Surrogate-model predictions for materials that may not exist (not first-principles results):

We ran ML-r²SCAN+rVV10 on Ti (0001) on a TiO2-terminated SrTiO<sub>3</sub> (001) substrate and found that its interfacial distance is 1.26 Å.
When Mo3Pt3C (Fd-3m) is calculated with ML-DFT (r2SCAN), the Debye temperature from the mean lattice vibrational frequency is 385 K.
When monoclinic Ba<sub>6</sub>FO<sub>5</sub> (C2/m, No. 12) is calculated with ML-DFT (r2SCAN), the universal elastic anisotropy index is 0.071.
We ran ML-hybrid DFT (HSE06) on trigonal Bi<sub>4</sub>F<sub>4</sub>O<sub>9</sub>Sb<sub>2</sub> (P31m, No. 157) and found that its high-frequency polarizability α<sub>∞</sub> is 34.8 Å³ per formula unit.
When trigonal Al<sub>3</sub>Cr<sub>28</sub>HfMn<sub>2</sub>Pt<sub>14</sub> (P-3m1, No. 164) is calculated with ML-DFT (r2SCAN), the net magnetization is 0.003 Bohr magnetons per atom.
We ran ML-DFT (r2SCAN) on tetragonal Ca<sub>2</sub>LaMgPd (P4/mmm, No. 123) and found that its localized surface plasmon resonance quality factor −ε<sub>1</sub>/ε<sub>2</sub> at 633 nm is 0.65.
When trigonal CNV<sub>6</sub> (P-31c, No. 163) is calculated with ML-DFT (r2SCAN), the reflectivity at 550 nm is 58.8 %.
We ran ML-r²SCAN+rVV10 on monoclinic CaHfNa<sub>2</sub>Te<sub>4</sub> (P2/m, No. 10) and found that its crystal binding energy relative to isolated atoms is 3.92 eV atom⁻¹.